Predictions of a model fitted to DFT for real and hypothetical materials

At the ML-DFT (r2SCAN) level, Ti5RhSb2 [I4/mcm, No. 140] shows an imaginary part of the dielectric constant due to interband transitions at 1 eV of 38.4. At the ML-DFT (r2SCAN) level, Ca2Rh3As4 [Fmmm, No. 69] shows an imaginary part of the dielectric constant due to interband transitions at 1 eV of 14.5. At the ML-DFT (r2SCAN) level, Ca2MgGeN [P4/mmm, No. 123] shows an imaginary part of the dielectric constant due to interband transitions at 1 eV of 6.5. At the ML-DFT (r2SCAN) level, NiCo5Zn6 [P2/m, No. 10] shows an imaginary part of the dielectric constant due to interband transitions at 1 eV of 27.3. At the ML-DFT (r2SCAN) level, Ho6AgGa [P1, No. 1] shows an imaginary part of the dielectric constant due to interband transitions at 1 eV of 36.5. At the ML-DFT (r2SCAN) level, Ca2NdTiAs4 [P4/mmm, No. 123] shows an imaginary part of the dielectric constant due to interband transitions at 1 eV of 12.3. At the ML-DFT (r2SCAN) level, TbAu2Al2 [P4/nmm] shows an imaginary part of the dielectric constant due to interband transitions at 1 eV of 26.0. According to ML-DFT (r2SCAN), SrRhBi [Pnma, No. 62] has an imaginary part of the dielectric constant due to interband transitions at 1 eV of 24.9. At the ML-DFT (r2SCAN) level, Sc4GaAsSe2 [P2/m, No. 10] shows an imaginary part of the dielectric constant due to interband transitions at 1 eV of 21.0. According to ML-DFT (r2SCAN), Sr2Mg6Au3 [P-62m, No. 189] has an imaginary part of the dielectric constant due to interband transitions at 1 eV of 40.7. According to ML-DFT (r2SCAN), YRh6P4 [P-6, No. 174] has an imaginary part of the dielectric constant due to interband transitions at 1 eV of 24.1. At the ML-DFT (r2SCAN) level, Zr4CoInN2 [P-6m2, No. 187] shows an imaginary part of the dielectric constant due to interband transitions at 1 eV of 35.0. According to ML-DFT (r2SCAN), Li2Zr2Ga15Cu3 [Cmcm, No. 63] has an imaginary part of the dielectric constant due to interband transitions at 1 eV of 57. At the ML-DFT (r2SCAN) level, Nb6Fe4PdRh [P-4m2, No. 115] shows an imaginary part of the dielectric constant due to interband transitions at 1 eV of 52.3. According to ML-r²SCAN+rVV10, Y4CrSb2Se [P2/m, No. 10] has an imaginary part of the dielectric constant due to interband transitions at 1 eV of 15.3. According to ML-DFT (r2SCAN), SrAg6As2 [P4/mmm, No. 123] has an imaginary part of the dielectric constant due to interband transitions at 1 eV of 19.8. At the ML-DFT (r2SCAN) level, Ho2RhSi3 [P63/mmc, No. 194] shows an imaginary part of the dielectric constant due to interband transitions at 1 eV of 23.5. According to ML-r²SCAN+rVV10, Ba2CaIn2Sb4 [C2/m, No. 12] has an imaginary part of the dielectric constant due to interband transitions at 1 eV of 5.9. At the ML-DFT (r2SCAN) level, Ta3Co4Ga [P4/mmm, No. 123] shows an imaginary part of the dielectric constant due to interband transitions at 1 eV of 19.1. According to ML-DFT (r2SCAN), SmIr2Si2 [P4/nmm, No. 129] has an imaginary part of the dielectric constant due to interband transitions at 1 eV of 30.9. According to ML-DFT (r2SCAN), LiAl7 [Fm-3m] has an imaginary part of the dielectric constant due to interband transitions at 1 eV of 54.8. At the ML-DFT (r2SCAN) level, YRhIrGa2 [P-3m1, No. 164] shows an imaginary part of the dielectric constant due to interband transitions at 1 eV of 29.3. According to ML-DFT (r2SCAN), MnZnSiIr2Pt2 [Pmmm, No. 47] has an imaginary part of the dielectric constant due to interband transitions at 1 eV of 34.0. At the ML-DFT (r2SCAN) level, Sc6Co12Ni2P23Pd18 [P4/mmm, No. 123] shows an imaginary part of the dielectric constant due to interband transitions at 1 eV of 28.5. At the ML-r²SCAN+rVV10 level, CaLaSb [I4/mmm, No. 139] shows an imaginary part of the dielectric constant due to interband transitions at 1 eV of 10.5. According to ML-DFT (r2SCAN), CrRh5Sr2 [P4/mmm, No. 123] has an imaginary part of the dielectric constant due to interband transitions at 1 eV of 48.2. At the ML-DFT (r2SCAN) level, Y6AlBi2 [P-62m, No. 189] shows an imaginary part of the dielectric constant due to interband transitions at 1 eV of 17.3. At the ML-DFT (r2SCAN) level, Ti5Nb5Zn8Cu12 [P-3m1] shows an imaginary part of the dielectric constant due to interband transitions at 1 eV of 46.4. At the ML-DFT (r2SCAN) level, MgGaAg6Hg2Pd10 [P1, No. 1] shows an imaginary part of the dielectric constant due to interband transitions at 1 eV of 24.7. At the ML-DFT (r2SCAN) level, Ti5RhNi6 [Immm, No. 71] shows an imaginary part of the dielectric constant due to interband transitions at 1 eV of 38.0. According to ML-DFT (r2SCAN), Ca3Mg4Ag4 [Immm, No. 71] has an imaginary part of the dielectric constant due to interband transitions at 1 eV of 36.0. According to ML-DFT (r2SCAN), Y3Rh2AuZn3 [P-62m, No. 189] has an imaginary part of the dielectric constant due to interband transitions at 1 eV of 43.1.